| compound | theory | result |
|---|---|---|
| TiNiSn(110) [F-43m]/In2Si2O7(110) [C2/m] | ML-r²SCAN+rVV10 with HSE06 band edges | valence band offset (TiNiSn relative to In2Si2O7) 3.68 eV |
| Si3Ge(210) [P-4m2] [diamond structure (310)]/MgGeAs2(100) [I-42d] | ML-r²SCAN+rVV10 with HSE06 band edges | valence band offset (Si3Ge relative to MgGeAs2) 0.34 eV |
| CuGaSe2(101) [I-42d]/La2O3(0001) [P-3m1] | ML-r²SCAN+rVV10 with HSE06 band edges | valence band offset (CuGaSe2 relative to La2O3) 1.75 eV |
| P-43m Cu3TaS4(100) on P4/nmm Ba2OTe(001) | ML-r²SCAN+rVV10 with HSE06 band edges | valence band offset (Cu3TaS4 relative to Ba2OTe) -0.87 eV |